Output of a DFT surrogate (not simulated directly):

formula; space group; system; functional; remark; result
Sr₃Ca₉Y₄Cu₄Ag₁₂; P4/mmm; (112) facet; ML-RPBE; -; RPBE-calculated adsorption energy E_ads for COOH -1.84 eV
CsCrO₃Br; Pnma; -; ML-DFT-r2SCAN; -; electron band mass 11.2 m_e
MnCd₃Ag₂B₃S₉; Amm2; -; ML-r2SCAN+rVV10, quasi-harmonic to first order; -; average linear CTE at 300 K (r2SCAN) 6.7 ppm/°C
amorphous Si54Mg46 oxide; -; -; ML-DFT-r2SCAN; a learned potential made the glass; energy of formation (E_form) -2.92 eV/atom